ML estimates for possibly hypothetical materials (not first-principles results).

## Ba2VF6 (space group P21/c)
ML-r2SCAN+U results
electron band mass: 0.58 mₑ

## Na2HfMoO6 (space group R3m)
ML-r2SCAN meta-GGA results
electron band mass: 1.36 mₑ

## MnMoSeO6 (space group P21212)
ML-r2SCAN+U results
electron band mass: 2.9 mₑ

## LiSrIrF6 (space group P312)
ML-r2SCAN meta-GGA results
electron band mass: 8.1 mₑ

## ScCrIrO6 (space group P-31c)
ML-r2SCAN+U results
electron band mass: 2.68 mₑ

## NiSbGaO5 (space group C2/c)
ML-r2SCAN meta-GGA results
electron band mass: 0.32 mₑ

## Al6Si2CS3 (space group P3)
ML-r2SCAN meta-GGA results
electron band mass: 0.39 mₑ

## CsRbHgCl4 (space group P2_1/m)
ML-r2SCAN+rVV10 results
electron band mass: 0.63 mₑ

## C12H13NO3 (space group P2_1)
ML-r2SCAN+rVV10 results
electron band mass: 7.0 mₑ

## Na9ZrNb8Al3O25 (space group P1)
ML-r2SCAN meta-GGA results
electron band mass: 2.35 mₑ

## Nd6Ta2Cd18Pd3S35 (space group I-43m)
ML-r2SCAN meta-GGA results
electron band mass: 3.5 mₑ

## Ba10GdZn2Bi3O20 (space group Cm)
ML-r2SCAN meta-GGA results
electron band mass: 0.85 mₑ